These calculated values have been blurred a little, so none is exact

We ran approximate HSE06 on a vacant Al site immediately neighbouring N substituting for O in α-Al2O3 (remark: N_O–v_Al(-4) may not be converged; N_O–v_Al can rearrange into a lower defect; v_Al can rearrange into a lower defect) and found that its binding energy (Fermi level at the conduction band's bottom) is -1.65 eV.
When a H interstitial next to an extra, interstitial H atom in monoclinic HfO2 is calculated with approximate HSE06, the binding energy of the neutral pair is 3.89 eV.